Estimated by a model fitted to DFT

AlN, Mg–Fe complex (MgAl–FeAl) / ML-HSE06 (remark: shallow levels aren't counted) / (0/-1) thermodynamic transition level below the conduction band edge 4.51 eV
4H-SiC, complex of Mn in an interstitial position and a vanadium-for-Si substitution / ML-predicted HSE06 (remark: shallow levels aren't counted) / (+2/+1) thermodynamic transition level below the conduction band edge 2.16 eV
monoclinic HfO2, Cu–Nb complex (Cu_i–Nb_Hf) / surrogate HSE06 (remark: shallow levels aren't counted) / (+1/0) thermodynamic transition level below the conduction band edge 1.6 eV